ML estimates (not simulated directly).

trigonal SrSbAsO₆ (P312, No. 149)
functional: ML-r²SCAN
maximum longitudinal piezoelectric coefficient d33*: 2 pC/N

HoGa2Al(BO3)4 (C2)
functional: ML-r²SCAN
maximum longitudinal piezoelectric coefficient d33*: 7 pC/N

GdSc15O24 (C2)
functional: ML-r2SCAN and HSE06
maximum longitudinal piezoelectric coefficient d33*: 0 pC/N

LiAu(SbO3)4 (C2)
functional: ML-r²SCAN
maximum longitudinal piezoelectric coefficient d33*: 2 pC/N

monoclinic RaAgAuGeSe₄ (C2, No. 5)
functional: ML-r2SCAN+rVV10 and r2SCAN
maximum longitudinal piezoelectric coefficient d33*: 11 pC/N

SiWSe2S2 (P-6m2)
functional: ML-r2SCAN+U+rVV10 and HSE06
maximum longitudinal piezoelectric coefficient d33*: 1 pC/N

tetragonal MgCd₄S₅ (I4̄, No. 82)
functional: ML-r2SCAN+rVV10 and r2SCAN
maximum longitudinal piezoelectric coefficient d33*: 8 pC/N

orthorhombic AgHgCd₂InTeS₄ (C222₁, No. 20)
functional: ML-r²SCAN
maximum longitudinal piezoelectric coefficient d33*: 9 pC/N

Ca2GeSe4 (C2)
functional: ML-r2SCAN+rVV10 and r2SCAN
maximum longitudinal piezoelectric coefficient d33*: 28 pC/N

hexagonal CsRuBr₄ (P6̄2m, No. 189)
functional: ML-r2SCAN+U and HSE06
maximum longitudinal piezoelectric coefficient d33*: 4 pC/N

Mg2Sc2Mn2MoWO12 (R3)
functional: ML-r2SCAN+U and HSE06
maximum longitudinal piezoelectric coefficient d33*: 5 pC/N

rhombohedral Mg₉TlZn₃CuS₁₄ (R3m, No. 160)
functional: ML-r2SCAN and PBEsol+U
maximum longitudinal piezoelectric coefficient d33*: 6 pC/N